junction between β-(In₀.₁₂₅Ga₀.₈₇₅)₂O₃ and β-Al₀.₇₅In₀.₅Ga₀.₇₅O₃, (001) orientation, at the in-plane lattice constant of β-Al₁.₂₅In₀.₅Ga₀.₂₅O₃
functional: an ML model of a dielectric-dependent hybrid + SOC
remark: this method failed a lab check
hole barrier from the first layer into the second: -0.08 eV